Calculated results with some random noise added

We ran approximate DFT-HSE06 on B on Si's site next to interstitial Na in alpha-quartz SiO2 (P3221) and found that its Eb (B_Si^× + Na_i^• → (B_Si–Na_i)^•, positive if bound) is 0.57 eV.
When C on As's site next to C on As's site in cubic BAs (F-43m) is calculated with approximate DFT-HSE06, the Eb (C_As′ + C_As′ + 2 h⁺ → (C_As–C_As)^×, positive if bound) is 0.46 eV.
We ran approximate DFT-HSE06 on the oxygen vacancy next to oxygen-site fluorine in alpha-OSn and found that its Eb (neutral pair from neutral constituents, positive if bound) is 0.03 eV.
We ran approximate DFT-HSE06 on Cu on Zn's site next to Si on Zn's site in wurtzite ZnO (P63mc) and found that its Eb (Cu_Zn^× + Si_Zn^•• → (Cu_Zn–Si_Zn)^••, positive if bound) is -0.09 eV.
We ran approximate DFT-HSE06 on hafnium-site scandium next to hafnium-site niobium in monoclinic HfO2 and found that its Eb (Nb_Hf′ + Sc_Hf′ → (Nb_Hf–Sc_Hf)′′, positive if bound) is 0.01 eV.
We ran approximate DFT-HSE06 on a vacancy next to a substitutional nitrogen dopant in cubic diamond (C) and found that its Eb (N_C^× + V_C′ → (N_C–V_C)′, positive if bound) is 4.64 eV.
When fluorine in an interstitial position next to oxygen-site chlorine in monoclinic O2Zr (P2_1/c) is calculated with approximate DFT-HSE06 (remark: the host may rearrange around F_i(0); F_i can rearrange into a lower defect), the Eb (neutral pair from neutral constituents, positive if bound) is 4.5 eV.
We ran approximate DFT-HSE06 on oxygen-site nitrogen next to indium-site aluminum in cubic In2O3 and found that its Eb (Al_In^× + N_O′ → (Al_In–N_O)′, positive if bound) is -0.21 eV.
We ran approximate DFT-HSE06 on the oxygen vacancy next to germanium-site arsenic in rutile GeO2 (P4_2/mnm) and found that its transition level ε(+/-) measured down from the CBM is 0.02 eV.
When Be on Ga's site next to S on N's site in wurtzite GaN (P63mc) is calculated with approximate DFT-HSE06, the Eb (Be_Ga′ + S_N^• → (Be_Ga–S_N)^×, positive if bound) is 1.4 eV.
When vacancy-assisted diffusion of substitutional zirconium on lanthanum sites in hexagonal La2O3 (q = -2) is calculated with approximate DFT-r2SCAN, the migration barrier within the (0 0 1) plane is 1.73 eV.
We ran approximate DFT-HSE06 on silicon-site carbon next to silicon-site boron in β-N4Si3 and found that its acceptor ionization energy (0/-) is 1.2 eV.